PtTl2Br2I4 (No. 139) by ML-r2SCAN+rVV10 -> hole eff. mass (ab plane) 0.88 m0
RbSbO2 (P3121) by ML-r2SCAN+U -> hole eff. mass (ab plane) 2.81 m0
KRbPbCl4 (I4mm) by ML-r2SCAN+rVV10 -> hole eff. mass (ab plane) 0.274 m0
HgRb4Cl6 (No. 176) by ML-r2SCAN+rVV10 -> hole eff. mass (ab plane) 12.0 m0